Surrogate-model predictions

cubic dititanium carbide (111)/cubic PtAl(111) by ML-r2SCAN+rVV10 -> interface separation energy 4.6 J/m^2
trigonal zirconium ditelluride (0001)/cubic zinc sulfide (110) by ML-r2SCAN+rVV10 (remark: this method failed a lab check: work of separation) -> interface separation energy 0.21 J/m^2
Im-3m Ta(110) on I4/mcm Mo2B(001) by ML-r2SCAN+rVV10 -> interface separation energy 5.64 J/m^2
R-3m Ge4As2Te7(0001) on P21/m HfSe3(10-1) by ML-r2SCAN+rVV10 -> interface separation energy 0.28 J/m^2
tetragonal Nb₅Ge₃(101)/fcc aluminum(111) by ML-r2SCAN+rVV10 -> interface separation energy 2.89 J/m^2
fcc copper(100)/cubic cesium hexachloroplatinate (100) by ML-r2SCAN+rVV10 (remark: this method failed a lab check: work of separation) -> interface separation energy 0.28 J/m^2
tetragonal Mo₅Ge₃(100)/cubic YbHg(100) by ML-r2SCAN+rVV10 -> interface separation energy 2.46 J/m^2
AlB2-type ThNi₂(10-10)/cubic gallium phosphide (110) by ML-r2SCAN+rVV10 (remark: this method failed a lab check: work of separation) -> interface separation energy 2.88 J/m^2